Surrogate-model predictions

α-quartz GeO2, one Na atom in an interstitial position next to a single Na interstitial / ML-predicted HSE06 / binding energy (positive if they attract) (Na_i(-1) + Na_i(+1) → Na_i–Na_i(0)) 1.72 eV
wurtzite GaN, interstitial Ni and one Be atom in an interstitial position on neighbouring sites / ML-estimated HSE06 / energy released by the reaction Be_i(+2) + Ni_i(0) + 2 e⁻ → Be_i–Ni_i(0) 0.67 eV
θ-Al2O3, vacancy on the O site beside Sb at an Al site / ML-HSE06 / binding energy of the complex formed via Sb_Al(+2) + v_O(0) → Sb_Al–v_O(+2) 2.2 eV
zircon-type HfSiO4, Be on Hf's site next to Mn on Hf's site / ML-HSE06 (remark: shallow levels aren't counted) / -1/-2 level, VBM-referenced 1.99 eV
zinc-blende InP (F-43m), Ga on P's site next to Ga on P's site / ML-HSE06 (remark: shallow levels aren't counted) / +2/0 level, VBM-referenced 0.62 eV
o-HfO2 (Pca21), B on Hf's site next to interstitial Na / ML-predicted HSE06 / fixed-charge binding energy for B_Hf(+1) + Na_i(+1) → B_Hf–Na_i(+2) 0.93 eV
AlN, Ba_Al–V_Al pair carrying total charge -4, wurtzite / surrogate r2SCAN / migration enthalpy 3.06 eV
bixbyite In2O3 (Ia-3), Ca substituting for In next to substitutional Zn on the In sublattice / surrogate HSE06 / pair binding energy at total charge -2 -0.33 eV
c-Si, defect pair of the Si self-interstitial and a vanadium interstitial defect / surrogate HSE06 / binding energy (positive if they attract) (Si_i(-1) + vanadium_i(0) → Si_i–vanadium_i(-1)) 2.45 eV
zinc-blende AlAs (F-43m), nearest-neighbor pair of indium on the aluminum site and carbon in place of one aluminum atom / ML-estimated HSE06 / fixed-charge binding energy (q = -1) 0.27 eV
Si3N4 (P63/m), S on N moving with a neighbouring V_N carrying total charge 0, β-phase / surrogate HSE06 / hopping barrier for long-range diffusion 5.41 eV
β-Ga2O3, single P atom replacing Ga and Si substituting for Ga on neighbouring sites / ML-HSE06 / complex binding energy for total charge +3 -0.48 eV
zinc-blende ZnS, tin replacing a zinc atom paired with a hydrogen atom at an interstitial site / ML-HSE06 (remark: shallow levels aren't counted) / location of ε(+1/-1) above the valence band edge 2.57 eV
hexagonal La2O3 (P-3m1), nearest-neighbor pair of a H_i interstitial and magnesium at a lanthanum site / ML-predicted HSE06 / pair binding energy (Mg_La(0) + H_i(+1) → Mg_La–H_i(+1)) 0.54 eV
rutile TiO2, Fe on Ti's site next to Zr on Ti's site / estimated HSE06 (remark: shallow levels aren't counted) / ε(+1/0) − E_V 0.68 eV
zinc-blende CdTe, P_Cd-Sb_Cd complex / surrogate HSE06 (remark: shallow levels aren't counted) / +2/0 charge-state transition energy above the VBM 1.03 eV
InGaAs2, mobile interstitial Sn with charge +1, ordered zinc-blende / ML-r2SCAN / migration barrier 0.71 eV
monoclinic ZrO2, N_O substitution next to substitutional tungsten on the zirconium sublattice / ML-HSE06 (remark: shallow levels aren't counted) / E(+6/+4) − E_VBM 1.09 eV
SiC (F-43m), Zr on Si moving with a neighbouring V_Si in charge state +2, 3C / ML-HSE06 / migration energy 6.42 eV
SiGe, ordered as zinc blende (the real alloy is random), B_Si-W_Ge pair / ML-predicted HSE06 / pair binding energy for a Fermi level at the conduction band's bottom 0.18 eV
Y3Al5O12 (Ia-3d), mobile interstitial As in the -1 charge state, garnet / ML-r2SCAN / diffusion barrier 0.72 eV
Sc2O3 (Ia-3), Mn on interstitial sites with charge +4, bixbyite / estimated HSE06 / diffusion barrier 1.92 eV
C (Fd-3m), complex of one Lu atom in place of a host C atom and a single Be atom replacing C at nearest-neighbour separation / ML-HSE06 (remark: shallow levels aren't counted) / location of ε(+2/+1) above the valence band edge 0.13 eV
bixbyite Y2O3, single Ca atom replacing Y paired with Mo on the Y sublattice at nearest-neighbour distance / estimated HSE06 / charge-neutral pair binding energy 3.77 eV
zincite (ZnO), Be-on-Zn substitution in the first coordination shell of a single Mo atom replacing Zn / ML-predicted HSE06 (remark: shallow levels aren't counted) / +2/+1 level, VBM-referenced 1.88 eV
Hf0.5Zr0.5O2 in hafnia's polar orthorhombic form, with Hf and Zr in alternate (001) planes, Al on Hf's site next to In on Zr's site / ML-HSE06 (remark: shallow levels aren't counted) / E(+1/0) − E_VBM 0.53 eV
Ru (P63/mmc), As on the Ru site paired with a Ru vacancy, hcp / ML-r2SCAN / long-range migration barrier 1.93 eV
wurtzite BeO (P63mc), F on the O site next to interstitial K / estimated HSE06 / binding energy (Fermi level at the valence band's top) -0.83 eV
SiO2, interstitially diffusing Fe [0], α-quartz / ML-predicted r2SCAN / kinetic barrier to long-range diffusion 0.38 eV
2H-MoS2 (P63/mmc), interstitial F immediately neighbouring the Cu-on-Mo substitution / ML-HSE06 / binding energy of the pair in charge state -1 0.38 eV
ZB GaAs, substitutional Hf on the Ga site directly beside substitutional Te on the As site / surrogate HSE06 (remark: shallow levels aren't counted) / transition level above valence band (+2/0) 1.21 eV
germanium, interstitial Cl immediately neighbouring C at a site normally held by Ge / estimated HSE06 / binding energy (positive if they attract) (Fermi level at the valence band's top) 0.5 eV